## β-AlGa$_{0.75}$In$_{0.25}$O$_{3}$/β-Ga$_{0.5}$Al$_{1.5}$O$_{3}$ heterojunction on β-Al$_{1.25}$In$_{0.25}$Ga$_{0.5}$O$_{3}$($\bar{2}$01)
an ML model of a dielectric-dependent hybrid + SOC results
remark: this method failed a lab check
conduction band discontinuity ΔE$_{c}$ (positive if higher in β-Al$_{1.5}$Ga$_{0.5}$O$_{3}$): 0.6 eV

## Cd1 F4 Na2 (Fd$\bar{3}$m, cubic)
ML-DFT-HSE06 results
ε$_{inf}$: 2.0